ML estimates for materials that may not exist (not calculations):

CsNa2Br3 (Cmcm); ML-r²SCAN+rVV10; compression modulus: 17 GPa
GaGe2SbTe6 (P312); ML-r²SCAN+rVV10; mh*: 0.5 m₀
P63mc BeO(10-10) on I-42m Cu2ZnGeSe4(001); ML-r²SCAN+rVV10 with HSE06 band edges; valence band lineup (film measured from the substrate): -3.9 eV
Sc2Si2O7 (C2/m), Zn_Sc; ML-DD-RSH-CAM (remark: further charges may be stable); (+/0) CTL above the VBM: 1.0 eV
RbPbI3 (Pnma); ML-r²SCAN and r²SCAN+rVV10; high-frequency dielectric constant: 4.6
PbMgIO6 (P-31c); ML-HSE06; estimated band gap: 0.0 eV
Sc2FeP3O12 (P63/m); ML-r2SCAN; ε(0): 10
cubic AuZn(100)/cubic K2Pt(110); ML-r²SCAN+rVV10 (remark: this method failed a lab check); work of separation per unit area: 1.5 J m-2